Properties predicted by machine learning for possibly hypothetical materials (not first-principles results)

a-As4S7Se65Si24
functional: an ML model of a learned potential
density: 3.17 g/cm³

a-Al0.41Y0.23La0.19Ga0.17O1.5
functional: an ML model of a learned potential
density: 4.46 g/cm³

a-Si0.48Y0.42Ti0.1OxNy (N/(N+O) = 0.14)
functional: an ML model of a learned potential
density: 3.83 g/cm³

a-Si0.72Ta0.2Ti0.08OxNy (N/(N+O) = 0.09)
functional: an ML model of a learned potential
density: 3.33 g/cm³

a-Si0.74Mg0.2La0.06OxNy (N/(N+O) = 0.4)
functional: an ML model of a learned potential
density: 3.03 g/cm³

amorphous Si51Ti37Y12 oxynitride with 37% N
functional: an ML model of a learned potential
density: 3.61 g/cm³

a-Y2O3-SiO2-MgO-TiO2 (27.4 mol% Y2O3, 19.1 mol% MgO and 11.5 mol% TiO2, balance SiO2)
functional: an ML model of a learned potential
density: 3.94 g/cm³

a-Ge27Se15Si7Te51
functional: an ML model of a learned potential
density: 4.83 g/cm³

a-Ga29Ge3S68
functional: an ML model of a learned potential
density: 2.90 g/cm³

a-TeO2-Ta2O5-Y2O3 (29.7 mol% Ta2O5 and 8.3 mol% Y2O3, balance TeO2)
functional: an ML model of a learned potential
density: 5.60 g/cm³

a-Ge13S73Si14
functional: an ML model of a learned potential
density: 1.93 g/cm³

a-Ge4S14Se82
functional: an ML model of a learned potential
density: 3.78 g/cm³

amorphous Ge57Sb7S36
functional: an ML model of a learned potential
density: 4.10 g/cm³

amorphous As8Si8Se62Te22
functional: an ML model of a learned potential
density: 4.34 g/cm³

a-Ge24S58Sb9Se9
functional: an ML model of a learned potential
density: 3.00 g/cm³

amorphous Ga10Sb7Se68Te15
functional: an ML model of a learned potential
density: 4.76 g/cm³

a-Si0.84La0.16OxNy (N/(N+O) = 0.18)
functional: an ML model of a learned potential
density: 3.12 g/cm³

amorphous Te95La5 oxynitride with 38% N
functional: an ML model of a learned potential
density: 4.77 g/cm³

amorphous Se71Ti29 oxide
functional: an ML model of a learned potential
density: 3.84 g/cm³

a-Si0.6Mg0.4OxNy (N/(N+O) = 0.18)
functional: an ML model of a learned potential
density: 2.66 g/cm³

a-Si0.97La0.03O1.985
functional: an ML model of a learned potential
density: 2.30 g/cm³

amorphous Al61Sr22Si17 oxide
functional: an ML model of a learned potential
density: 3.15 g/cm³

a-Sb21Se7Si10Te62
functional: an ML model of a learned potential
density: 5.37 g/cm³

a-Al0.57Si0.35Ta0.08OxNy (N/(N+O) = 0.3)
functional: an ML model of a learned potential
density: 3.41 g/cm³